TlBeScS3 (Cmcm) | ML-r2SCAN and PBEsol+U | Δn: 0.17
AgAl(CO₃)(OH)₂ (Imma) | ML-HSE | predicted E_gap with SO coupling: 4.4 eV
WCuSi (P-62m) | ML-r²SCAN | max. plasma freq.: 3.3 eV
O8 Sr6 Ta1 (Fm3̄m), neutral V_O center | ML-r²SCAN | net moment change per monovacancy (ΔM_vac): 0.01 Bohr magnetons
Ag3 Sn2 (P3̄m1) | ML-r²SCAN | colour parameter L*: 90
In3 Ir1 Nb12 (Pmmm) | ML-r²SCAN | E_coh with spin-orbit coupling: 5.8 eV/atom
Pt₃Sn(111) bonded to ζ-Fe2N-type Mo₂C(110) | ML-r2SCAN+rVV10 (remark: this method failed a lab check) | equilibrium contact angle: 1 degrees
As2 In1 O6 (P1̄) | ML-r2SCAN+U | lattice vibrational free energy at 1000 K: -208 meV per atom